| formula | symmetry | functional | K0 [GPa] |
|---|---|---|---|
| Au3Sn2Si3P6 | I-43m, no. 217 | ML-r²SCAN | 84 |
| CaY14HfON15 | Fmm2, no. 42 | ML-r2SCAN+rVV10 | 171 |